Estimated by a model fitted to DFT

hexagonal GeO2, (Ga_{O} + Cl_{O}) complex / ML-DFT-HSE06 (remark: shallow levels aren't counted) / transition level below conduction band (+2/+1) 2.87 eV
m-HfO2, (Se_{O} + Hf_{O}) complex / ML-estimated DFT-HSE06 (remark: shallow levels aren't counted) / transition level below conduction band (+2/+1) 1.92 eV
wurtzite BeO (P63mc), Li on Be's site next to a vacancy of Be / surrogate DFT-HSE06 (remark: shallow levels aren't counted) / transition level below conduction band (0/-1) 7.87 eV
CuAu-type InGaAs2, (Si_{As} + Sc_{In}) complex, modeled as an ordered alloy / ML-DFT-HSE06 (remark: shallow levels aren't counted) / transition level below conduction band (0/-1) 0.57 eV
c-Si, (Pd_{Si} + B_{Si}) complex / estimated DFT-HSE06 (remark: shallow levels aren't counted) / transition level below conduction band (0/-1) 0.44 eV